About these data: all values are estimated by a machine-learned model of the named method and are neither calculated nor measured. Some random noise has been added.

ML-HSE06 puts the pair binding energy (energy of the isolated neutral defects minus that of the neutral pair) for Si on the O sublattice directly beside one Ti atom in an interstitial position in cuprite Cu2O at 1.91 eV.
For the solute segregation energy (energy with the dopant at its preferred interface site less that with it in the semiconductor) of interstitial Cr at the TiAl2/Si(001) interface (remark: an idealized interface), ML-r2SCAN yields -2.2 eV.
The defect-defect binding energy for a single Bi atom replacing Si in the first coordination shell of one Ta atom in place of a host Si atom in SiGe, ordered as zinc blende (the real alloy is random) (remark: all defects neutral), according to ML-HSE06, is 0.6 eV.
The short answer is that the ML-r2SCAN+rVV10 relaxed work of separation for Rh(111) on orthorhombic perovskite-type LaScO3(001) with 10.7 Ti atoms per square nanometre where the two meet (remark: this method failed a lab check: a work of adhesion's change between two substrates) is 2.61 J/m².
In the ML-HSE06 description of the Mn interstitial bound to a cluster of two P substituted next to a vacancy in silicon, the neutral-interstitial binding energy is about 3.1 eV.
For the Bi(0001)/HfO2(110) (polar orthorhombic hafnia structure) junction incorporating a sheet density of 2.7e14 Ti atoms per cm² (remark: not checked against measurements), the ML-r2SCAN film-substrate work of separation (including relaxation, with the impurity remaining on the surface where it is more stable) is 1.16 J/m2.
Method: ML-r2SCAN; property: relaxed work of separation (impurity left on the energetically preferred surface); structure: the Os(0001)-on-PbF2(110) (fluorite structure) interface carrying 5.1 C atoms per square nanometre (remark: not checked against measurements); value: about 0.22 J/m².
For the segregation energy (minimum dopant energy over interface sites minus its energy within the semiconductor) for Cr at an interstitial site at the interface of amorphous Nb2O5 on Si(001) (remark: an idealized interface; a learned potential made the glass), the ML-r2SCAN value is about 0.3 eV.
Question: For silicon containing Y substituting for Si and the Ca-on-Si substitution as nearest neighbours (remark: all defects neutral), what is the defect-pair binding energy in ML-HSE06? Answer: 2.5 eV.
Density functional theory with ML-HSE06 puts the binding energy (drop in energy from two distant neutral defects to one neutral pair) for an interstitial C atom with substitutional Cu on the Sn site as its nearest neighbour in SnO2 (P42/mnm) at 3.2 eV.
For the Ta(110)/tetragonal zirconia-type ZrO2(001) stack with 11.6 atoms of S per square nanometre between the layers (remark: this method failed a lab check: a work of adhesion's change between two substrates), ML-r2SCAN+rVV10 gives the interfacial work of separation (both surfaces relaxed, impurity retained by the one that binds it more strongly) as 0.57 J/m2.
ML-r2SCAN+rVV10 predicts the work of separation (relaxed separated slabs minus the joined interface, per unit area, with the impurity on its preferred side) for Au(111)/rock salt-type VC(001) with an amount of S equivalent to 0.83 ML between film and substrate (remark: this method has passed no lab check, and failed one on pairs that react) to be 0.4 J/m2.
Our ML-HSE06 estimate of the binding energy (cost of moving the two defects far apart, all species neutral) for the nearest-neighbour configuration of a single N interstitial and the Sc interstitial in bulk hexagonal BN is 4.3 eV.
